About these data: all values are estimated by a machine-learned model of the named method and are neither calculated nor measured. Some random noise has been added.

Entry for PtGe₂ on Si(110) with an interstitial tantalum atom at the interface (remark: an idealized interface): ML-estimated r2SCAN meta-GGA interface segregation energy = about -1.6 eV.
Here the separation energy per unit area (after relaxation, impurity kept on the side that minimizes the energy) for Ag(001) deposited over a sheet density of 9.9e14 chlorine atoms per cm² on ruthenium diboride-type RuB₂(110) (remark: not checked against measurements) is given by ML-estimated r2SCAN meta-GGA as 0.7 J/m2.
The ML-estimated r2SCAN meta-GGA data give the segregation energy per dopant atom for nitrogen at a site normally held by Si in the interfacial region of HfGe₂/Si(110) (remark: an idealized interface) as about -3.0 eV.
[ML-estimated HSE06 hybrid DFT] The binding energy (positive if they attract) (between neutral defects) for the Ag-B pair (Ag_Ge–B_Ge) in diamond-cubic Ge is 0.25 eV.
Within the ML-estimated r2SCAN+rVV10 approximation, the work of separation after relaxation for the Ba(110)/CuAl2-type Ta₂Si(112) junction incorporating 8.4 atoms/nm² of boron (remark: this method has passed no lab check, and failed one on pairs that react) takes the value about 2.2 J/m2.
